Surrogate-model predictions

{"formula": "β-DyH2(110) on top of tetragonal TiH2(101)", "xc": "ML-predicted r2SCAN+rVV10", "work of separation [J/m²]": 1.53}
{"formula": "cubic Nb3Pt(110) on top of monoclinic InTaO4(110)", "xc": "ML-predicted r2SCAN+rVV10", "remark": "this method failed a lab check: work of separation", "work of separation [J/m²]": 3.2}
{"formula": "orthorhombic MoP2(021) on top of hexagonal Ti(0001)", "xc": "ML-predicted r2SCAN+rVV10", "work of separation [J/m²]": 4.19}
{"formula": "hexagonal Tc(0001) on top of rhombohedral Ti8C5(01-15)", "xc": "ML-predicted r2SCAN+rVV10", "work of separation [J/m²]": 3.92}
{"formula": "body-centered cubic Na(111) on top of orthorhombic CaCl2(010)", "xc": "ML-predicted r2SCAN+rVV10", "remark": "this method failed a lab check: work of separation", "work of separation [J/m²]": 0.27}
{"formula": "orthorhombic AuSn4(001) on top of tetragonal Ti5Si4(100)", "xc": "ML-predicted r2SCAN+rVV10", "work of separation [J/m²]": 2.02}
{"formula": "MgCu2-type YPt2(110) on top of orthorhombic BaPd(010)", "xc": "ML-predicted r2SCAN+rVV10", "work of separation [J/m²]": 2}
{"formula": "orthorhombic LaRh(010) on top of face-centered cubic Pb(111)", "xc": "ML-predicted r2SCAN+rVV10", "work of separation [J/m²]": 1.49}
{"formula": "rhombohedral Ni3S2(10-11) on top of body-centered cubic Nb(100)", "xc": "ML-predicted r2SCAN+rVV10", "work of separation [J/m²]": 3.53}
{"formula": "tetragonal Nb4N5(100) on top of orthorhombic CaBr2(010)", "xc": "ML-predicted r2SCAN+rVV10", "remark": "this method failed a lab check: work of separation", "work of separation [J/m²]": 1.21}
{"formula": "orthorhombic Cu2GeTe3(101) on top of hexagonal ZnS(10-10)", "xc": "ML-predicted r2SCAN+rVV10", "remark": "this method failed a lab check: work of separation", "work of separation [J/m²]": 0.55}
{"formula": "Ir(001)/TaSi2(11−21)", "xc": "ML-predicted r2SCAN+rVV10", "remark": "this method has passed no lab check, and failed one on pairs that react", "work of separation [J/m²]": 5.32}